Pm-3m MgAg(100) on P3121 GaPO4(10-12) by ML-r2SCAN+rVV10 with HSE06 band edges (remark: this method failed a lab check) → n-type barrier height 1.34 eV